tetragonal Np1 O8 Rb1 S2 (I-4, #82) by ML-HSE06 → estimated band gap 4.16 eV
Ba2Sr6PdPt (Fm-3m) by ML-HSE06 → estimated band gap 0.00 eV